Approximate values from a learned model for possibly hypothetical materials

## Ca2Sc2MnSb3 (R-3m)
ML-r²SCAN results
intrinsic resistivity at 300 K: 78 μΩ cm

## SrPdAl (Pbcm)
ML-r²SCAN results
intrinsic resistivity at 300 K: 28 μΩ cm

## ScZr4Ge3 (I4/mcm)
ML-r²SCAN results
intrinsic resistivity at 300 K: 96 μΩ cm

## EuCoSi3 (I4mm)
ML-GGA-PBEsol results
intrinsic resistivity at 300 K: 31 μΩ cm

## Sc5ZrIn4 (Pmmm)
ML-GGA-PBEsol results
intrinsic resistivity at 300 K: 46 μΩ cm

## DyMg2Pd3 (P-3m1)
ML-r²SCAN results
intrinsic resistivity at 300 K: 16 μΩ cm

## Ca5Mg21Ru14 (R3m)
ML-PBEsol with spin–orbit coupling results
intrinsic resistivity at 300 K: 85 μΩ cm

## V2Co5GaB2 (P4/mbm)
ML-r²SCAN results
intrinsic resistivity at 300 K: 62 μΩ cm